Estimated by a model fitted to DFT

| Formula | Theory | Remark | Work of separation [J/m²] |
|---|---|---|---|
| hexagonal Ti2GaN (0001)/cubic KMgF3 (110) | ML-estimated r2SCAN+rVV10 | this method failed a lab check: work of separation | 1 |
| tetragonal Ta2Se (001)/cubic K2PtCl6 (111) | ML-estimated r2SCAN+rVV10 | this method failed a lab check: work of separation | 0.4 |
| SiO2 (100) (I-42d)/rhombohedral CaMgC2O6 (10-14) | ML-estimated r2SCAN+rVV10 | - | 1.7 |
| Pnma Co2Si(100) on I-42m Zr3GeO8(001) | ML-estimated r2SCAN+rVV10 | this method failed a lab check: work of separation | 2 |
| orthorhombic NiGe (001)/cubic BeS (100) | ML-estimated r2SCAN+rVV10 | this method failed a lab check: work of separation | 0.9 |
| cubic Au (110)/orthorhombic RuAs2 (101) | ML-estimated r2SCAN+rVV10 | this method failed a lab check: work of separation | 2 |
| cubic Au (100)/cubic LaH2 (110) | ML-estimated r2SCAN+rVV10 | - | 2 |
| Pm-3m LaPd3(110) on I4/mcm Ta5Ge3(110) | ML-estimated r2SCAN+rVV10 | - | 3.7 |
| hexagonal LaCu2 (10-10)/rhombohedral BiI3 (01-12) | ML-estimated r2SCAN+rVV10 | this method failed a lab check: work of separation | 2 |
| tetragonal IrO2 (100)/tetragonal MnIr (110) | ML-estimated r2SCAN+rVV10 | - | 3.9 |
| P63/mmc NbSe2(0001) on P4/mbm Hf3Si2(110) | ML-estimated r2SCAN+rVV10 | - | 2.7 |
| cubic Mo3Ge (111)/tetragonal CaCrO4 (100) | ML-estimated r2SCAN+rVV10 | this method failed a lab check: work of separation | 2.2 |
| monoclinic ZrTe3 (001)/tetragonal AgLaOS (001) | ML-estimated r2SCAN+rVV10 | this method failed a lab check: work of separation | 0.9 |
| R-3m LaCuO2(01-12) on Fdd2 Sr3P4(110) | ML-estimated r2SCAN+rVV10 | - | 1 |
| Al3Sc(111) on Sr-ended SrMoO3(001) (cubic perovskite structure) | ML-estimated r2SCAN+rVV10 | this method has passed no lab check, and failed one on pairs that react | 1 |
| tetragonal NbIr (101)/cubic TmMg (100) | ML-estimated r2SCAN+rVV10 | - | 3.4 |